Machine-learning estimates, not calculations

rock-salt MgO, O-site S paired with Mg-site Al by ML-HSE06 (remark: shallow levels aren't counted) -> E(3+/+) - E_VBM 0.15 eV
m-ZrO2, O-site Te paired with Zr-site Hf by ML-estimated HSE06 (remark: shallow levels aren't counted) -> E(-/2-) - E_VBM 5.1 eV